ZnBi2Te3S (P1)
functional: ML-HSE
estimated minimum direct energy gap: 1.19 eV

bismuth tantalum oxide (BiTa3O9) (Cmce)
functional: ML-r²SCAN
hydrostatic bulk modulus: 176 GPa

Ta4Zn7Te10Pd7 (Cmmm)
functional: ML-r²SCAN
B/G ratio: 2.18

zinc zirconium nitride (ZnZrN2) (P3m1), (11-20) surface plane
functional: ML-r²SCAN
tensile surface stress τ averaged over in-plane directions: 0.42 N/m